Estimates for ideal, clean interfaces

{"formula": "P63mc BeO(0001)A on Fdd2 PdF4(010)", "xc": "surrogate r²SCAN+rVV10", "work of separation per unit area [J m-2]": 2.77}
{"formula": "LaMg(111)/YCu5(10-10) stack", "xc": "surrogate r²SCAN+rVV10", "work of separation per unit area [J m-2]": 2.46}
{"formula": "RbAlF4(001)/TaVO5(101) stack", "xc": "surrogate r²SCAN+rVV10", "work of separation per unit area [J m-2]": 0.24}
{"formula": "C2/m TaSb2(10-1) on R-3 CaMgC2O6(10-11)", "xc": "surrogate r²SCAN+rVV10", "remark": "this method failed a lab check: work of separation", "work of separation per unit area [J m-2]": 0.29}
{"formula": "Re(0001)/SnO2(101) stack", "xc": "surrogate r²SCAN+rVV10", "remark": "this method failed a lab check: work of separation", "work of separation per unit area [J m-2]": 3.18}
{"formula": "P63/mmc Nb2AlC(10-10) on Fm-3m PmPo(100)", "xc": "surrogate r²SCAN+rVV10", "work of separation per unit area [J m-2]": 1.48}
{"formula": "Cr(100)/Cu2ZnSiS4(010) stack", "xc": "surrogate r²SCAN+rVV10", "remark": "this method failed a lab check: work of separation", "work of separation per unit area [J m-2]": 1.45}
{"formula": "Nb(110)–ReB2(10−10) interface", "xc": "surrogate r²SCAN+rVV10", "remark": "this method has passed no lab check, and failed one on pairs that react", "interface separation energy [J m-2]": 5.44}
{"formula": "Ti(10-11)/NbIr3(110) stack", "xc": "surrogate r²SCAN+rVV10", "work of separation per unit area [J m-2]": 6.3}
{"formula": "ScGe(010)/ZrPtGe(101) stack", "xc": "surrogate r²SCAN+rVV10", "work of separation per unit area [J m-2]": 2.47}
{"formula": "P63/mmc Hf2S(0001) on R-3c InF3(0001)", "xc": "surrogate r²SCAN+rVV10", "remark": "this method failed a lab check: work of separation", "work of separation per unit area [J m-2]": 3.97}
{"formula": "P63/mmc Tc(0001) on R-3 ZnTiO3(10-14)", "xc": "surrogate r²SCAN+rVV10", "remark": "this method failed a lab check: work of separation", "work of separation per unit area [J m-2]": 1.85}
{"formula": "Ti3AlC(111)/AlAs(110) stack", "xc": "surrogate r²SCAN+rVV10", "remark": "this method failed a lab check: work of separation", "work of separation per unit area [J m-2]": 2.3}
{"formula": "TaGe2(0001)/MgBr2(0001) stack", "xc": "surrogate r²SCAN+rVV10", "remark": "this method failed a lab check: work of separation", "work of separation per unit area [J m-2]": 0.36}
{"formula": "TaMoN(001)/hexagonal MoS2(0001) stack", "xc": "surrogate r²SCAN+rVV10", "remark": "this method failed a lab check: work of separation", "work of separation per unit area [J m-2]": 0.9}
{"formula": "Mo2N(101)/Sn(100) stack", "xc": "surrogate r²SCAN+rVV10", "work of separation per unit area [J m-2]": 3.33}